Rough figures, taken from calculations and perturbed at random

approximate HSE06 predicts that F on O's site next to N on O's site in monoclinic HfO2 [P21/c] has a transition level above valence band (+5/+3) of 0.83 eV.